# A fitted model's guesses (not calculations)

| Formula | Symmetry | Theory | Remark | Result |
|---|---|---|---|---|
| CuRhNiHf | Pmmm, #47 | ML-DFT-r2SCAN | probably metallic, and in good metals electrons carry most of the heat | minimum lattice contribution to the thermal conductivity 1.02 W m⁻¹ K⁻¹ |
| Ca2RhMg | P4/mmm, #123 | ML-DFT-r2SCAN | - | interband contribution to ε2 at 0.75 eV 34.2 |
| KN3(001) covered by Re(10-10) | - | ML-r2SCAN+rVV10 with HSE06 band edges | this method failed a lab check | p-type Schottky barrier height 2.46 eV |
| Tb6MgCa2 | P-3m1, #164 | ML-DFT-r2SCAN | - | ratio of bulk modulus to shear modulus 1.64 |
| Pd9SnCo3Zr2Yb2 | R3m, #160 | ML-DFT-r2SCAN | - | reflectance at a wavelength of 650 nm 56.9 % |
| MoLuO4Br | P-1, #2 | ML-r2SCAN shifted to the HSE06 gap | - | Abbe coefficient 22.2 |
| AuMgSrSi2 | I-4m2, #119 | ML-DFT-r2SCAN | - | reflectance at a wavelength of 450 nm 45.5 % |
| BiNaTeS | R3m, #160 | ML-r2SCAN+rVV10 | - | tensile modulus 56 GPa |
| Sr2PdAuIn4 | P321 | ML-DFT-r2SCAN | - | elastic constant C33 71 GPa |
| AlMgLa2 | P4/mmm, #123 | ML-DFT-r2SCAN | - | total DOS at the Fermi energy calculated with SOC 0.81 per eV per atom |
| interface of InGaSb (31.25% In) with InAsP (62.5% P), strained to InP (001) | - | ML-HSE06 + spin-orbit coupling | - | estimated band gap Eg of InAs0.375P0.625 0.95 eV |
| cubic perovskite MnRbCl3 | - | ML-r2SCAN+rVV10 | - | E(VB) − E(VB−1) in the spin channel of the valence-band maximum 0.000 eV |
| Ba2Sr3La22Ag6Sb2 | C2/m | ML-DFT-r2SCAN | - | elastic anisotropy (universal index) 0.54 |
| CrCsBr2O7 | P2/c, #13 | ML-r2SCAN+U | - | average sound velocity 2.00 km/s |
| Be3ZnSe4 | I-42m, #121 | ML-DFT-HSE06 | - | estimated smallest direct gap 3.75 eV |
| Re2TlCsO8 | P-3m1, #164 | ML-r2SCAN + spin-orbit coupling | - | spin splitting of the conduction band 0.0 meV |